Task: estimate the ML-r²SCAN result for an YMg2NbN4(110) slab (Pmn2_1) (from the bulk band edges).
Answer: ionisation energy 4.0 eV

Task: estimate the ML-r²SCAN+rVV10 result for non-crystalline GeAsSbSe (atomic ratio Ge:As:Sb:Se = 21:44:12:23) (remark: a learned potential made the glass).
Answer: formation energy 0.0 eV atom⁻¹

Q: What does ML-r²SCAN+rVV10 with HSE06 band edges give for monolayer SnSe on TiSe2 (remark: this method failed a lab check)?
A: The n-type Schottky barrier height is 1.5 eV.

Task: estimate the ML-r²SCAN result for Si/Ni site exchange in Ni3Si (Pnma) (charge: 0).
Answer: site-exchange energy for two neighboring atoms 2.0 eV